Surrogate-model predictions

estimated r2SCAN+rVV10 run on Pm-3m ScAl3(100) on Im-3m Ir3Ge7(100) finished: work of separation (WoS) = 2.6 J m⁻²